Properties predicted by machine learning for possibly hypothetical materials:

formula  symmetry  functional  plasma frequency [eV]
Ta5B2W5  C2/m  ML-DFT (r2SCAN)  3.92
rhombohedral Zn2Fe17  R-3m, no. 166  ML-DFT (r2SCAN)  4.66
monoclinic CrZn3P4  P21/c, no. 14  ML-r2SCAN+rVV10  1.88
tetragonal EuAg5Sn  P4/mmm, no. 123  ML-DFT (r2SCAN)  4.56
triclinic Ca2CuAl4Ge2  P-1, no. 2  ML-DFT (r2SCAN)  3.56
monoclinic Hf6C5  C2/m, no. 12  ML-DFT (r2SCAN)  3.69
tetragonal La2NiRh4Ga3  P-4m2, no. 115  ML-DFT (r2SCAN)  2.70
tetragonal CaCu2Ag3  P4/mmm, no. 123  ML-DFT (r2SCAN)  6.55